Surrogate-model predictions for materials that may not exist (not first-principles results)

1. Pr2BeSb4 (P-4m2): ML-r2SCAN+rVV10 formation energy from the elements -0.8 eV atom⁻¹